Surrogate-model predictions

Task: estimate the ML-hybrid DFT (HSE06) result for Si on the C site complexed with an interstitial vanadium atom in 4H-SiC [P6_3mc, hexagonal].
Answer: binding energy (positive if they attract) (Si_C(0) + vanadium_i(+3) → Si_C–vanadium_i(+3)) 1.35 eV

Task: estimate the ML-predicted hybrid DFT (HSE06) result for C incorporated on the O sublattice complexed with Mn incorporated on the Hf sublattice in monoclinic HfO2 [P2_1/c, monoclinic] (remark: shallow levels aren't counted).
Answer: transition level above valence band (+2/+1) 2.78 eV